Estimates for ideal, clean interfaces

compound, functional, remark, result
PaAs2(001)/MgAu(111), ML-estimated r²SCAN+rVV10, -, ideal work of separation (W_sep) 1.41 J m-2
Mo(110) on scheelite-type SrMoO4(112), ML-estimated r²SCAN+rVV10, this method failed a lab check: a work of adhesion's change between two substrates, separation work 1.32 J m-2
Fe(110)/Ti2C(100), ML-estimated r²SCAN+rVV10, -, ideal work of separation (W_sep) 3.88 J m-2
P-3m1 SrMg2Sb2(0001) on F-43m LiAlSi(110), ML-estimated r²SCAN+rVV10, -, ideal work of separation (W_sep) 0.9 J m-2